According to ML-r²SCAN, Fe4Nd3Sn4 (No. 71) has an elastic stiffness constant C33 of 153 GPa.

At the ML-r2SCAN+rVV10 level, BeCdSeTe (No. 9) shows an elastic stiffness constant C33 of 88 GPa.

According to ML-r²SCAN, NaBiTi2O6 (bismuth sodium titanate) (No. 26) has an elastic stiffness constant C33 of 154 GPa.

At the ML-r²SCAN level, Rh3Sr3Zn (No. 63) shows an elastic stiffness constant C33 of 99 GPa.